Machine-learning estimates for possibly hypothetical materials

When Hf7ScNbCdMo [P2/m, no. 10] is calculated with ML-r2SCAN meta-GGA, the interband ε2 (1.5 eV) is 26.3. We ran ML-r2SCAN meta-GGA on Ti3Ni2Rh [P4/mmm, no. 123] and found that its permittivity at 633 nm (ε1) is 2.8. We ran ML-r2SCAN meta-GGA on TlLaSe2 [R-3m, no. 166] and found that its vibrational free energy (1000 K) is -553 meV/atom. When Zr5Cu7Sb11As14 [P3m1, no. 156] is calculated with ML-r2SCAN meta-GGA, the unscreened plasma energy of free electrons is 2.42 eV. When Mg4NiRh2Cu [R-3m, no. 166] is calculated with ML-r2SCAN meta-GGA, the resistivity times mean free path along best axis is 13.5 ×10⁻¹⁶ Ω m². When Ca2SbAt [R-3m, no. 166] is calculated with ML-r2SCAN meta-GGA, the strongest infrared line is 166 cm-1. When NaBa4Ru3O12 [P63mc] is calculated with ML-r2SCAN meta-GGA, the minimum lattice thermal conductivity is 1.03 W/(m K). We ran ML-r2SCAN meta-GGA on Mn5Fe3Ge10Os2 [P-1] and found that its reflectance (550 nm) is 50.1 %.